Estimates from a network trained on simulations for materials that may not exist (not first-principles results).

largely disordered SrZr electrode on a-ZrO$_{2}$ by ML-DFT (r2SCAN) (remark: a learned potential made the glass) → unrelaxed work of separation 3.89 J/m²
largely disordered BaZr electrode on a-HfO$_{2}$, interfacial oxygen 4.5 nm⁻² by ML-DFT (r2SCAN) (remark: a learned potential made the glass) → unrelaxed work of separation 3.11 J/m²
Ru$_{3}$Ca electrode on a-ZrO$_{2}$ by ML-DFT (r2SCAN) (remark: a learned potential made the glass) → unrelaxed work of separation 2.70 J/m²
GaBi electrode on a-HfO$_{2}$ by ML-DFT (r2SCAN) (remark: a learned potential made the glass) → unrelaxed work of separation 0.46 J/m²
Y3Mo on amorphous Al2O3 by ML-DFT (r2SCAN) (remark: a learned potential made the glass) → unrelaxed work of separation 3.57 J/m²
Lu$_{3}$Ta electrode on a-SiO$_{2}$ by ML-DFT (r2SCAN) (remark: a learned potential made the glass) → unrelaxed work of separation 3.52 J/m²
Ni$_{3}$Si electrode on a-Al$_{2}$O$_{3}$, interfacial oxygen 7 nm⁻² by ML-DFT (r2SCAN) (remark: a learned potential made the glass) → unrelaxed work of separation 2.60 J/m²
largely disordered La3Cr on amorphous ZrO2 with 4.5 O/nm² between them by ML-DFT (r2SCAN) (remark: a learned potential made the glass) → unrelaxed work of separation 4.26 J/m²